Estimated by a model fitted to DFT

Ca3BiN(100) [Pm-3m] on top of ScAlN2(010) [Pmc2_1] [wurtzite (10-10)] by surrogate r2SCAN+rVV10 => work of separation 1.8 J/m²
P4/nmm HfSiS(001) on P6422 TaSi2(10-11) by surrogate r2SCAN+rVV10 => work of separation 1 J/m²